Surrogate-model predictions

Compound  Method  Ideal work of separation (W_sep) [J m⁻²]
LaRu₂(110) grown on Ca(110)  ML-predicted r2SCAN+rVV10  2.33